Machine-learning estimates, not calculations

{"formula": "α2-Ti3Al(0001) deposited on hexagonal AgCoO2(0001)", "xc": "ML-estimated r²SCAN+rVV10", "remark": "this method failed a lab check: work of separation", "ideal work of separation (W_sep) [J/m²]": 2.84}
{"formula": "NiAl(110) bonded to LaOCl(001)", "xc": "ML-estimated r²SCAN+rVV10", "remark": "this method failed a lab check: a work of adhesion's change between two substrates", "separation work [J/m²]": 0.31}
{"formula": "α-Al(110) deposited on hexagonal Zr5Al3C(10-10)", "xc": "ML-estimated r²SCAN+rVV10", "ideal work of separation (W_sep) [J/m²]": 2.85}
{"formula": "hexagonal Pd2Ge(11-21) deposited on chalcopyrite AgAlTe2(110)", "xc": "ML-estimated r²SCAN+rVV10", "remark": "this method failed a lab check: work of separation", "ideal work of separation (W_sep) [J/m²]": 1.11}
{"formula": "Zn(0001) on TiO2(101) (rutile structure)", "xc": "ML-estimated r²SCAN+rVV10", "remark": "this method failed a lab check: a work of adhesion's change between two substrates", "separation work [J/m²]": 0.74}
{"formula": "α-Ga(100) deposited on γ′-Cu3Al(100)", "xc": "ML-estimated r²SCAN+rVV10", "ideal work of separation (W_sep) [J/m²]": 2.29}
{"formula": "cubic YB12(100) deposited on CsCl-type NdHg(110)", "xc": "ML-estimated r²SCAN+rVV10", "ideal work of separation (W_sep) [J/m²]": 2.63}
{"formula": "α-Ti2Se(110) deposited on bcc Mo(110)", "xc": "ML-estimated r²SCAN+rVV10", "ideal work of separation (W_sep) [J/m²]": 3.65}
{"formula": "cubic Pd3Sn(100) deposited on tetragonal K2UO4(001)", "xc": "ML-estimated r²SCAN+rVV10", "remark": "this method failed a lab check: work of separation", "ideal work of separation (W_sep) [J/m²]": 0.63}
{"formula": "hexagonal WC(10-11) deposited on orthorhombic Ti6Ge5(010)", "xc": "ML-estimated r²SCAN+rVV10", "ideal work of separation (W_sep) [J/m²]": 3.79}
{"formula": "chalcopyrite AgGaTe2(110) deposited on cubic RbI(100)", "xc": "ML-estimated r²SCAN+rVV10", "ideal work of separation (W_sep) [J/m²]": 0.18}
{"formula": "I41/a HfGeO4(001) on Fm-3m KBr(100)", "xc": "ML-estimated r²SCAN+rVV10", "ideal work of separation (W_sep) [J/m²]": 0.31}
{"formula": "Pm-3m LaCd(110) on P63mc MoN(10-10)", "xc": "ML-estimated r²SCAN+rVV10", "ideal work of separation (W_sep) [J/m²]": 2.93}
{"formula": "B2 TiRe(100) deposited on cubic K2PtCl6(100)", "xc": "ML-estimated r²SCAN+rVV10", "remark": "this method failed a lab check: work of separation", "ideal work of separation (W_sep) [J/m²]": 0.93}
{"formula": "rhombohedral NaScO2(0001) deposited on pyrite-type PtAs2(110)", "xc": "ML-estimated r²SCAN+rVV10", "ideal work of separation (W_sep) [J/m²]": 0.57}
{"formula": "Chevrel-phase Mo3Te4(11-20) deposited on hexagonal CuS(0001)", "xc": "ML-estimated r²SCAN+rVV10", "ideal work of separation (W_sep) [J/m²]": 0.57}
{"formula": "hexagonal Ti2InN(0001) deposited on tetragonal TiAl3(001)", "xc": "ML-estimated r²SCAN+rVV10", "ideal work of separation (W_sep) [J/m²]": 4.59}
{"formula": "hexagonal Pd2Si(10-10) deposited on orthorhombic BaCl2(100)", "xc": "ML-estimated r²SCAN+rVV10", "remark": "this method failed a lab check: work of separation", "ideal work of separation (W_sep) [J/m²]": 0.58}
{"formula": "orthorhombic LiC(101) deposited on tetragonal Sr2TiO4(001)", "xc": "ML-estimated r²SCAN+rVV10", "ideal work of separation (W_sep) [J/m²]": 1.11}
{"formula": "trigonal Ta2C(10-10) deposited on cubic TiN(100)", "xc": "ML-estimated r²SCAN+rVV10", "ideal work of separation (W_sep) [J/m²]": 3.36}
{"formula": "tetragonal Mo5Ge3(110) deposited on cubic ScAl3(111)", "xc": "ML-estimated r²SCAN+rVV10", "ideal work of separation (W_sep) [J/m²]": 3.08}
{"formula": "L21 Co2FeSi(100) deposited on tetragonal FePt(101)", "xc": "ML-estimated r²SCAN+rVV10", "ideal work of separation (W_sep) [J/m²]": 4.55}
{"formula": "monoclinic As2S3(010) deposited on orthorhombic LaYO3(100)", "xc": "ML-estimated r²SCAN+rVV10", "ideal work of separation (W_sep) [J/m²]": 0.6}
{"formula": "Cu(111) on NbB(111) (CrB structure)", "xc": "ML-estimated r²SCAN+rVV10", "remark": "this method has passed no lab check, and failed one on pairs that react", "separation work [J/m²]": 3.52}